Estimates, from a fitted model

Each compound, then its ML-estimated Debye temperature [K]
CeIr2.55Rh0.45: 164
CsZnBi: 140
BrAuPb (P63/mmc): 105
EuCoC2: 353
NdNi4Ge12 (Im-3): 325
ZrVCoNbTa: 288
Zr3SiC2: 595
K5(GeAs)2: 200
SrAl2As2: 340
Mo3Ge7 (Im-3m): 500
Nb0.9Hf0.1: 243
ZrSi1.8S0.2: 544
La3TiGe5: 294
LaAl9Fe2 (P6/mmm): 463
CeTi: 181
Sm0.92Dy0.08: 163
LaFeSb: 238
Eu2MnTi2S6O: 281
bismuth phosphide (BiP): 184
La(InNb)2: 230
CuGe: 330
As2FeSc6 (P-62m): 362
Ca3.39Sn0.61: 240
La3Ir: 144